Ir3Nb on amorphous Al2O3 with 2 O/nm² between them | ML-r2SCAN meta-GGA (remark: a learned potential made the glass; this method failed a lab check) | effective work function 4.9 eV
(011)-oriented PbSO₂F₂ surface (Cmcm, no. 63) | ML-r2SCAN meta-GGA | γ_surf 0.2 J m-2
Zr₅Mn₅Ni₄Pd₂Pt₄ (P4/m, no. 83) | ML-r2SCAN meta-GGA | G 66 GPa
C12H9ClN2S (P-1), at 300 K | ML-r²SCAN+rVV10 | isotopically pure κph 1.6 W m⁻¹ K⁻¹
Sn₅W₈F₂₂ (P6₃/m, no. 176) | ML-HSE06 hybrid DFT | formation energy -2.1 eV per atom
In₀.₆₂₅Ga₀.₃₇₅As₀.₅P₀.₅/InAlP (In fraction 0.5625) heterojunction grown on InP(001) | ML-HSE06 with spin–orbit coupling (remark: this method failed a lab check) | CBO (second layer relative to the first layer) 0.5 eV
BiTiO₄ (P1̄, no. 2) | ML-r2SCAN meta-GGA | average lattice thermal conductivity κL at 300 K without isotope scattering (Boltzmann transport equation, r2SCAN) 2.5 W m⁻¹ K⁻¹
Ga₃Fe₅Ag₇Au (Immm, no. 71) | ML-r2SCAN meta-GGA | predicted E_gap 0.0 eV
Na₃LiNp₂O₆ (P1̄, no. 2) | ML-r²SCAN+rVV10 | K0 78 GPa
LaRh₃ on top of AlN(0001) | ML-r²SCAN with HSE06 band edges (remark: this method failed a lab check) | n-type Schottky barrier height 2.9 eV
Si–Ta–O glass (21.9 at.% Si, 9.8 at.% Ta and 68.3 at.% O) | ML-r2SCAN meta-GGA (remark: a learned potential made the glass) | formation energy per atom (ΔEf) -2.9 eV per atom
Si–Ta–Y–O–N glass (24.9 at.% Si, 6.9 at.% Ta, 2.8 at.% Y, 53.6 at.% O and 11.8 at.% N) | ML-r2SCAN meta-GGA (remark: a learned potential made the glass) | predicted band gap including tail states 2.9 eV
cubic ScPdSb(110) covered by orthorhombic AuSn₄(010) | ML-r²SCAN+rVV10 (remark: this method failed a lab check) | interface separation energy 1.4 J m-2
(310)-oriented CdMn₄S₅ surface (I4/m, no. 87) | ML-r2SCAN meta-GGA | ionization energy 4.9 eV
perovskite Ti₃AlC(100) covered by anti-ThCr2Si2-type Gd₂BiO₂(001) | ML-r²SCAN+rVV10 (remark: this method failed a lab check) | interface separation energy 2.6 J m-2
TiO2 (I41/amd), N on O's site | ML-HSE06 hybrid DFT (remark: further charges may be stable) | donor level (0/1+) above Ev 1.4 eV